Formula, Space group, Theory, Elastic constant (C12) [GPa]
Al2 Rh1 U3 Zn3, "P-62m, #189", ML-DFT (r2SCAN), 55